Surrogate-model predictions

Ta2C(0001) (P-3m1)/Cd(10-11) (P6_3/mmc) junction; estimated r2SCAN+rVV10; work of separation per unit area: 3.2 J m⁻²
Fe(110) deposited on Y2SiO5(001); estimated r2SCAN+rVV10 (remark: this method failed a lab check: a work of adhesion's change between two substrates); interface separation energy: 1.1 J m⁻²
Sn(100) (I4_1/amd)/SrAgP(10-10) (P6_3/mmc) junction; estimated r2SCAN+rVV10 (remark: this method failed a lab check: work of separation); work of separation per unit area: 0.9 J m⁻²
Fm-3m Mg2Sn(110) on F-43m CdTe(110); estimated r2SCAN+rVV10; work of separation per unit area: 1.1 J m⁻²
Pt(111) (Fm-3m)/AgCd2GaS4(100) (Pmn2_1) junction; estimated r2SCAN+rVV10 (remark: this method failed a lab check: work of separation); work of separation per unit area: 1.6 J m⁻²
HfGe2(010) (Cmcm)/CuMnAs(100) (P4/nmm) junction; estimated r2SCAN+rVV10; work of separation per unit area: 2.4 J m⁻²
AlTi4N3(0001) (P6_3/mmc)/NdB6(111) (Pm-3m) junction; estimated r2SCAN+rVV10; work of separation per unit area: 4 J m⁻²
Ca(111) deposited on Nb2C(01−12); estimated r2SCAN+rVV10 (remark: this method has passed no lab check, and failed one on pairs that react); interface separation energy: 2 J m⁻²
C2 Ni5Ge3(100) on I4/m Nb4N5(100); estimated r2SCAN+rVV10; work of separation per unit area: 2.7 J m⁻²
Ta(100) (Im-3m)/CdS(110) (F-43m) junction; estimated r2SCAN+rVV10 (remark: this method failed a lab check: work of separation); work of separation per unit area: 2.3 J m⁻²
ErAs(100) (Fm-3m)/VB2(10-11) (P6/mmm) junction; estimated r2SCAN+rVV10; work of separation per unit area: 1.8 J m⁻²
Sr2PdO3(001) (Immm)/Sb2TeSe2(0001) (R3m) junction; estimated r2SCAN+rVV10; work of separation per unit area: 0.4 J m⁻²